Approximate values: calculated results with some random noise added.

Based on approximate r2SCAN meta-GGA, the energy to transfer the dopant from the GaAs interior to the interface for Mg substituting for Al or Ga at the AlAs/GaAs(001) interface (1.56×10¹⁴/cm²) is estimated at 0.00 eV.
Applied to the interface of Ga0.375Al0.625As with AlP0.125As0.875 on a (001) GaAs substrate, approximate HSE06 + spin-orbit coupling gives the conduction band offset (AlAs0.875P0.125 relative to Al0.625Ga0.375As) as -0.5 eV.
Entry for a nearest-neighbor Al(Mg)–F(O) pair in periclase (magnesium oxide): approximate PBE0 pair binding energy (energy cost of separating the pair) for Al(Mg) (q = +1) + F(O) (q = +1) -> (Al(Mg)-F(O)) (q = +2) = -0.40 eV.
Method: approximate r2SCAN+rVV10 with HSE06 band edges; property: conduction band offset (WTeS relative to HgI2); structure: the 2D heterostructure WTeS/HgI2; value: about -0.3 eV.
In approximate r2SCAN meta-GGA, the energy barrier for migration along [0 0 1] associated with Si(i) migration in rutile germanium dioxide (q=+4) is 1.26 eV.
The table lists the approximate r2SCAN meta-GGA energy to transfer the dopant from the InP interior to the interface for Si substituting for Al or In at the In0.5Al0.5As/InP(001) interface (0.72×10¹⁴/cm²) as about -0.1 eV.
Entry for tin substituted for germanium or silicon at the interface of Ge grown on Si(110) (0.8×10¹⁴/cm²): approximate r2SCAN meta-GGA solute segregation energy ΔE_seg referenced to a bulk-like site in Ge = -0.07 eV.
